ML estimates:

an ML model of the study of adsorption in HSE06 (starting from r²SCAN's structures) predicts that the (010) surface of orthorhombic InAgSbS<sub>4</sub> [Imma] has a HSE06 ΔE<sub>ads</sub>(S) of 0.61 eV. ML-r2SCAN predicts that the (210) surface of cubic FeBaNaH<sub>6</sub> [F-43m] (from the bulk band edges) has a VBM depth below vacuum of 3.61 eV. ML-r2SCAN predicts that orthorhombic BiTiAcSe<sub>2</sub>O<sub>3</sub> [P2<sub>1</sub>2<sub>1</sub>2<sub>1</sub>] has an ion-clamped dielectric constant (r²SCAN) of 7.34. ML-HSE06 + spin-orbit coupling predicts that GaAs0.625Sb0.375/AlAs on GaAs0.375Sb0.625(110) (remark: this method failed a lab check) has a barrier height for holes going from GaAs<sub>0.625</sub>Sb<sub>0.375</sub> to AlAs of 0.79 eV. ML-r²SCAN+rVV10 gives Li7Cd5 [C2/m] a modulus of rigidity of 16.8 GPa. ML-HSE06 predicts that a-Si–Sb–Te–S (48 at.% Si, 12 at.% Sb, 20 at.% Te and 20 at.% S) (remark: a learned potential made the glass) has a predicted bandgap energy with band tails omitted of 1.79 eV. ML-HSE06+D3 predicts that trigonal Hg<sub>5</sub>Ni<sub>4</sub>O<sub>9</sub>HF [P-3m1] has a ΔH<sub>f</sub> of -0.82 eV atom⁻¹. ML-r²SCAN+rVV10 gives trigonal Ag<sub>3</sub>Zn<sub>9</sub>Sc<sub>3</sub>Sb<sub>4</sub>Te<sub>4</sub>Se<sub>17</sub> [P3m1] a B<sub>0</sub> of 55 GPa. ML-HSE06 + spin-orbit coupling predicts that the junction between In<sub>0.875</sub>Ga<sub>0.125</sub>As<sub>0.5</sub>Sb<sub>0.5</sub> and InP<sub>1−x</sub>Sb<sub>x</sub> (x = 0.5625), pseudomorphic on InAs(001) (remark: this method failed a lab check) has a barrier height for electrons going from In<sub>0.875</sub>Ga<sub>0.125</sub>As<sub>0.5</sub>Sb<sub>0.5</sub> to InP<sub>0.4375</sub>Sb<sub>0.5625</sub> of 0.21 eV. ML-r2SCAN predicts that Mn5Al6B4Se10S10 [P-1] has a high-frequency dielectric constant ε<sub>∞</sub> of 5.43. ML-r2SCAN predicts that the (10-10) surface of hexagonal Bi<sub>4</sub>In<sub>4</sub>TiCa<sub>3</sub> [P6<sub>3</sub>/mmc] has a surface energy per unit area of 0.47 J m⁻². ML-HSE06 predicts that triclinic Sn<sub>2</sub>Ag<sub>4</sub>Se<sub>3</sub>S<sub>3</sub> [P1] has a high-frequency dielectric constant ε<sub>∞</sub> of 7.22.